Compound, Symmetry, System, Method, Surface energy [J/m2]
MoScBaKO6, "P4/nmm, No. 129", (001) surface plane, ML-r2SCAN+U, 0.85
Zn3O2, "Cm, No. 8", (131) surface plane, ML-r2SCAN meta-GGA, 0.72
Pd2Ta3, "I4/mmm, No. 139", (110) surface plane, ML-r2SCAN meta-GGA, 2.24
CrFe4Ge4Mo7, "P-3m1, No. 164", (01-11) surface plane, ML-DFT (PBEsol), 2.70
Th3In2C, P4132, (110) surface, ML-r2SCAN meta-GGA, 1.03
SnGa7Mg15CuIn8S32, "P1, No. 1", (011) surface plane, ML-r2SCAN meta-GGA, 0.47
Zr5Al8SiGe9N13, C2/m, (110) surface, ML-r2SCAN meta-GGA, 1.55
ZnLuSe, "P-3m1, No. 164", (0001) surface plane, ML-r2SCAN+rVV10, 0.18